Estimates, from a fitted model

compound | ML-estimated temperature of fusion [kelvin]
I4̄2m CrInMnTe₄: 1034
Cd₃S₄: 1117
TaSn: 1825
Sb₇Ru₃: 1407
ErAu₃: 1628
NdSeCl: 1546
Rb₃LiCo₃I₁₀: 691
Ca₂La₂Cr₂O₁₁: 1581
K3LaI6: 825
P63/mcm Co5As3: 1282
Li₃DyBr₆: 833
K3LaBr6: 895
RbBi2Br7: 628
Pd₀.₉₇Pt₀.₀₃Br₄: 433
Co₂S₂O₅: 1012
TaN₀.₇₂₉F₀.₀₈₁O₀.₁₃: 2553
TeSF₂: 387
Cu₀.₀₁₅Ag₀.₀₈₅HfSe₂: 1684
GdO: 2836
KLa7Se11: 1869
YbBi: 1545
Fm3̄m Rb₁.₃₂Cs₀.₆₈TeBr₆: 939
Hf5Zn3: 1645
FeI₃ (iron(III) iodide): 619
KSrI3: 807
Fd3̄m Nd₁.₆₉₈Fe₁.₁₃₂O₄: 2040
ReH₂O: 968
Pmma MoAu: 1797
Pr₀.₉Dy₀.₁: 1191
NdP₅: 1292
K₀.₁Cs₀.₉Cl: 879
HfTb2: 1674